Output of a DFT surrogate for possibly hypothetical materials:

Q: What does ML-DFT-r2SCAN give for Cd3HgGe2O8 [C2/m]?
A: The cohesive energy is 3.84 eV atom⁻¹.

Task: estimate the ML-DFT-r2SCAN result for Al3GaMn [R-3m, #166].
Answer: cohesive energy 3.45 eV atom⁻¹

Task: estimate the ML-DFT-r2SCAN result for As21Cr10K4Mo5 [P1, #1].
Answer: cohesive energy 3.55 eV atom⁻¹

Task: estimate the ML-DFT-r2SCAN result for Sc2Sn12BAu9 [Fm-3m].
Answer: cohesive energy 3.66 eV atom⁻¹

Task: estimate the ML-DFT-r2SCAN result for AgBeCdPo4Pt [I-4, #82].
Answer: cohesive energy 2.79 eV atom⁻¹

Q: What does ML-DFT-r2SCAN give for HfCaAs2 [R-3m]?
A: The cohesive energy is 4.89 eV atom⁻¹.

Q: What does ML-r²SCAN+rVV10 give for BaHgS2 [I-42d, #122]?
A: The cohesive energy is 3.60 eV atom⁻¹.

Task: estimate the ML-DFT-r2SCAN result for B4SrThZr2 [R3m, #160].
Answer: cohesive energy 6.03 eV atom⁻¹

Q: What does ML-DFT-r2SCAN give for AcAl3B6Si2 [P-4, #81]?
A: The cohesive energy is 5.25 eV atom⁻¹.

Q: What does ML-DFT-r2SCAN give for ordered Zr0.5Ti0.5Al12O20 [P6_3/mmc, #194]?
A: The cohesive energy is 6.49 eV atom⁻¹.

Q: What does ML-DFT-r2SCAN give for Ca3CoGe6Rb3Sb3 [P-62m, #189]?
A: The cohesive energy is 3.22 eV atom⁻¹.

Task: estimate the ML-r²SCAN+rVV10 result for Ta2CrSb2Pb2S5 [P1].
Answer: cohesive energy 4.65 eV atom⁻¹

Task: estimate the ML-DFT-r2SCAN result for BaSrRuO4 [I4mm].
Answer: cohesive energy 5.38 eV atom⁻¹

Task: estimate the ML-DFT-r2SCAN result for CaGe2LaPt5 [P4/mmm, #123].
Answer: cohesive energy 5.59 eV atom⁻¹

Q: What does ML-DFT-r2SCAN give for Ba12Pd6S [Im-3, #204]?
A: The cohesive energy is 3.34 eV atom⁻¹.

Q: What does ML-DFT-r2SCAN give for Mo3NbO6 [R3, #146]?
A: The cohesive energy is 6.13 eV atom⁻¹.